This document contains no calculations or measurements, only machine-learned estimates of what each named method would give. Some random noise has been added.

The table lists the surrogate r²SCAN+rVV10 relaxed work of separation (impurity left on the energetically preferred surface) for the CoAl(110)/V-terminated VB2(0001) stack with hydrogen at an areal density of 11.8 nm^-2 between the layers (remark: this method has passed no lab check, and failed one on pairs that react) as about 2.8 J m⁻².
The surrogate r²SCAN+rVV10 prediction for the relaxed film-substrate work of separation of the Cu(111)-on-baddeleyite-type HfO2(-111) interface carrying chlorine at 0.25 monolayer coverage (remark: this method failed a lab check: a work of adhesion's change between two substrates) is 0.5 J m⁻².
What does surrogate r2SCAN give for the work of separation (relaxed, with the impurity staying on whichever surface gives the lower energy) of the Au(111)/ReO3(110) stack with zirconium at 3.8 atoms per nm² between the layers (remark: not checked against measurements)? 1.08 J m⁻².
Our surrogate r2SCAN estimate of the work of separation after relaxation for an interface holding 4.6e14 atoms/cm² of oxygen between Cu(111) and baddeleyite-type HfO2(-111) (remark: not checked against measurements) is 1.29 J m⁻².
Density functional theory with surrogate r²SCAN+rVV10 puts the relaxed separation energy per unit area for Ag(001) on SrO(001) with 9.1 atoms of fluorine per square nanometre between them (remark: this method failed a lab check: a work of adhesion's change between two substrates) at about 1.4 J m⁻².
Modelling Sc-terminated ScB2(0001) coated with Bi(0001), with nitrogen at 9.9 atoms per nm² at the boundary (remark: not checked against measurements) with surrogate r2SCAN, one finds that the relaxed work of separation (impurity left on the energetically preferred surface) is 0.79 J m⁻².
The predicted separation energy per unit area (after relaxation, impurity kept on the side that minimizes the energy) for Ni(111) bonded to RuO2(110) with chlorine impurities at 7.7e14 cm⁻² in between (remark: not checked against measurements), using surrogate r2SCAN, is 0.04 J m⁻².
Surrogate r²SCAN+rVV10 predicts the work of separation for a layer of Pt(111) on a substrate of VN(001) with magnesium at 2/3 monolayer coverage sandwiched between them (remark: this method has passed no lab check, and failed one on pairs that react) to be 2.1 J m⁻².
Based on surrogate r2SCAN, the interfacial work of separation for BaO(001) coated with Co(0001), with 11.8 magnesium atoms per square nanometre at the boundary (remark: not checked against measurements) is estimated at 0.6 J m⁻².
At the surrogate r2SCAN level, the work of separation (relaxed separated slabs minus the joined interface, per unit area, with the impurity on its preferred side) for the Nb(110)/La2O3(0001) interface after the addition of nitrogen at 0.50 monolayer coverage (remark: not checked against measurements) is about 1.5 J m⁻².
When the Ag(111)/LaOBr(001) interface with 2.9 atoms of hydrogen per square nanometre (remark: this method failed a lab check: a work of adhesion's change between two substrates) is treated with surrogate r²SCAN+rVV10, the relaxed work of separation (impurity left on the energetically preferred surface) is 0.3 J m⁻².
At the surrogate r2SCAN level, the relaxed interfacial work of separation for In(101) in contact with polar orthorhombic hafnia-type HfO2(100) across an interface containing 5.3 oxygen atoms per square nanometre (remark: not checked against measurements) is 1.51 J m⁻².
The entry for the NiAl(110)/N-terminated tungsten carbide-type TaN(10-12) interface after the addition of sulfur impurities at 8.0e14 cm⁻² (remark: this method has passed no lab check, and failed one on pairs that react) records the surrogate r²SCAN+rVV10 relaxed separation work as 0.96 J m⁻².
With surrogate r²SCAN+rVV10, the film-substrate work of separation (including relaxation, with the impurity remaining on the surface where it is more stable) for the Mo(110)/V-terminated V3Si(001) stack with 5.7 carbon atoms per square nanometre between the layers (remark: this method has passed no lab check, and failed one on pairs that react) is 4.52 J m⁻².
